{"formula": "monoclinic Cs20As4PoS15Cl8", "sg": "Cm, No. 8", "xc": "ML-HSEsol", "estimated Eg [eV]": 2.55}
{"formula": "Rb2CdGeBr6", "sg": "R-3", "xc": "ML-r2SCAN+rVV10", "ΔEf [eV per atom]": -1.31}
{"formula": "monoclinic Mn2V3F10(100) slab", "sg": "C2/m, No. 12", "case": "from the bulk band edges", "xc": "ML-HSE06", "ionization energy [eV]": 5.09}
{"formula": "double-layer Fe3Se4", "xc": "ML-r2SCAN+rVV10", "remark": "this method failed a lab check", "separation energy per unit area [J/m2]": 0.378}
{"formula": "orthorhombic CaMg(TeO3)2", "sg": "Pnma, No. 62", "xc": "ML-PBEsol", "estimated Eg [eV]": 3.01}
{"formula": "CaPdAuGe", "sg": "P4/nmm", "xc": "ML-r2SCAN", "bulk modulus K [GPa]": 80}
{"formula": "rhombohedral trifluoride-structured AlF3(01−12)/Pt3Sn(111) interface", "xc": "ML-r2SCAN+rVV10 with HSE06 band edges", "n-type Schottky barrier height [eV]": 2.16}
{"formula": "tetragonal LaMn4Al8", "sg": "I4/mmm, No. 139", "xc": "ML-r2SCAN", "remark": "without LO-TO splitting", "highest-frequency Γ mode without LO–TO splitting [cm-1]": 356}
{"formula": "monoclinic SmAgS2(102) slab", "sg": "P2_1/c, No. 14", "case": "from the bulk band edges", "xc": "ML-HSE06", "remark": "4f levels left out", "ionization energy [eV]": 5.56}
{"formula": "orthorhombic Y2Nb2Ge3As3Ir7", "sg": "Pmm2, No. 25", "xc": "ML-r2SCAN", "remark": "without LO-TO splitting", "highest-frequency Γ mode without LO–TO splitting [cm-1]": 298}
{"formula": "amorphous zirconium tantalum strontium oxide (Ta/(Zr+Ta+Sr) = 0.39, Sr/(Zr+Ta+Sr) = 0.18)", "xc": "ML-r2SCAN+rVV10", "remark": "a learned potential made the glass", "E_form [eV per atom]": -3.38}
{"formula": "amorphous As26Si12Sb5S49Se8", "xc": "an ML model of a learned potential", "mass density ρm [g cm⁻³]": 2.88}
{"formula": "orthorhombic YTi2N4(210) slab", "sg": "Pnma, No. 62", "xc": "ML-r2SCAN", "γ_surf [J/m2]": 1.15}
{"formula": "junction between InP and In0.0625Al0.9375As0.5P0.5 (substrate: GaAs(001))", "xc": "ML-HSE06 + spin-orbit coupling", "remark": "this method failed a lab check", "conduction band lineup (second layer measured from the first layer) [eV]": 0.14}
{"formula": "GaAs/Al0.8125Ga0.1875As on Al0.125Ga0.875As(001)", "xc": "ML-HSE06 + spin-orbit coupling", "remark": "this method failed a lab check", "valence band lineup (first layer measured from the second layer) [eV]": 0.48}
{"formula": "amorphous Si88Ta12 oxide", "xc": "ML-r2SCAN+rVV10", "remark": "a learned potential made the glass", "elastic modulus [GPa]": 67}
{"formula": "orthorhombic AuSb2As(001) slab", "sg": "Pmm2, No. 25", "xc": "ML-r2SCAN", "workfunction [eV]": 4.45}
{"formula": "monoclinic Sb4RhBi", "sg": "C2/c, No. 15", "xc": "ML-HSE06", "estimated Eg [eV]": 0.00}
{"formula": "orthorhombic Ti5WO13(130) slab", "sg": "Cmcm, No. 63", "case": "from the bulk band edges", "xc": "ML-HSE06", "ionization energy [eV]": 8.15}
{"formula": "InP(110)/ZrAg interface", "xc": "ML-r2SCAN", "interfacial energy [J/m2]": -1.05}
{"formula": "Os(0001) on LiYF4(112) (scheelite structure)", "xc": "ML-r2SCAN+rVV10 with HSE06 band edges", "n-type Schottky barrier height [eV]": 4.47}
{"formula": "amorphous Sb14Ag11Ge15Se60", "xc": "ML-r2SCAN", "remark": "a learned potential made the glass", "static relative permittivity εr": 16.6}
{"formula": "monoclinic SrLa3Si3Bi3O19", "sg": "Pm, No. 6", "xc": "ML-r2SCAN", "ε∞": 4.10}
{"formula": "Si2N2O(110) with a SrHfO3(101) overlayer", "xc": "ML-r2SCAN+rVV10 with HSE06 band edges", "valence band lineup (film measured from the substrate) [eV]": -0.56}
{"formula": "rhombohedral Sb (elemental antimony)", "sg": "R-3m, No. 166", "case": "isolated Cu solute atom", "xc": "ML-r2SCAN+rVV10", "enthalpy of dissolution of the solute from its elemental form [eV]": 1.14}
{"formula": "amorphous silicon lanthanum titanium oxide (La/(Si+La+Ti) = 0.41, Ti/(Si+La+Ti) = 0.03)", "xc": "ML-r2SCAN", "remark": "a learned potential made the glass", "E_form [eV per atom]": -3.30}
{"formula": "monoclinic AgC6H4O3Ti·H2O", "sg": "P2_1/c, No. 14", "xc": "ML-r2SCAN", "ε_elec from r2SCAN": 3.37}
{"formula": "monoclinic SiTeS", "sg": "C2/m, No. 12", "xc": "ML-r2SCAN and r2SCAN+rVV10", "static dielectric constant ε0": 6.07}
{"formula": "P4/nmm NaMgAs(101) on R3m KBrO3(11-20)", "xc": "ML-r2SCAN+rVV10", "remark": "this method failed a lab check", "work of separation per unit area [J/m2]": 0.51}
{"formula": "junction between β-Al0.5In0.25Ga1.25O3 and β-Al0.75Lu0.25GaO3 (substrate: β-Al1.25Ga0.75O3(010))", "xc": "an ML model of a dielectric-dependent hybrid + spin-orbit coupling", "remark": "this method failed a lab check", "conduction band lineup (second layer measured from the first layer) [eV]": 0.82}
{"formula": "Ni(100)/α-In2Se3 monolayer (tetrahedral In down) contact", "xc": "ML-r2SCAN+rVV10", "work of adhesion W_adh for rigid separation [J/m2]": 3.63}
{"formula": "junction between β-Al0.75In0.5Ga0.75O3 and β-(Al0.125Ga0.875)2O3 (substrate: β-Al0.5Ga1.5O3(001))", "xc": "an ML model of a dielectric-dependent hybrid + spin-orbit coupling", "remark": "this method failed a lab check", "conduction band lineup (second layer measured from the first layer) [eV]": 0.20}